Calculated results with some random noise added

We ran approximate HSE06 on the complex formed by a substitutional tin impurity at the indium site and a substitutional nitrogen impurity at the oxygen site in bixbyite In2O3 and found that its charge-state transition level (+/0) referenced to the VBM is 1.36 eV.

We ran approximate HSE06 on the complex formed by nitrogen at a substitutional site and aluminum at a substitutional site in Si-I and found that its acceptor ionization energy (0/-) is 1.39 eV.

When Hf on Al's site next to a vacancy of O in α-Al2O3 in R-3c is calculated with approximate HSE06, the charge-state transition level (3+/2+) referenced to the VBM is 2.9 eV.

We ran approximate HSE06 on the complex formed by a substitutional yttrium impurity at the hafnium site and a substitutional fluorine impurity at the oxygen site in monoclinic HfO2 and found that its charge-state transition level (+/0) referenced to the VBM is 0.26 eV.

We ran approximate HSE06 on the complex formed by hydrogen at an interstitial site and a vacancy on the silicon sublattice in α-quartz SiO2 in P3221, #154 (remark: v_Si–H_i(-1) may not be converged) and found that its acceptor ionization energy (0/-) is 3.94 eV.

We ran approximate HSE06 on the complex formed by a substitutional carbon impurity at the nitrogen site and a substitutional boron impurity at the silicon site in sinoite (Si2N2O) (remark: B_Si–C_N(+2) has rearranged away from the named sites; the host may rearrange around B_Si–C_N(+2); B_Si–C_N can rearrange into a lower defect) and found that its charge-state transition level (2+/0) referenced to the VBM is 1.34 eV.